# Predictions of a model fitted to DFT for real and hypothetical materials (not calculations)

ML-r2SCAN gives tetragonal CaAu$_{2}$Al$_{2}$ [I4/mmm, no. 139] an E$_{f}$ of -0.7 eV/atom. ML-r2SCAN gives triclinic Cs$_{10}$Na$_{10}$N$_{6}$ClF [P$\bar{1}$, no. 2] an E$_{f}$ of -0.4 eV/atom. ML-r²SCAN+rVV10 gives monoclinic Bi$_{4}$SnS$_{7}$ [Cm, no. 8] an E$_{f}$ of -0.4 eV/atom. ML-r²SCAN+U predicts that ZrScTi2V2Si2O14 [P21/c] has an E$_{f}$ of -3.2 eV/atom.